Q: What does ML-DFT-PBEsol give for the Mo3Ta(011) surface (Imma, #74)?
A: The vacuum work function is 4.0 eV.

Q: What does ML-r2SCAN+rVV10 with HSE06 band edges give for Li_Cd in Cd4TeSe3 (R3m, #160) (remark: further charges may be stable)?
A: The E(0/-1) - E_VBM is 0.1 eV.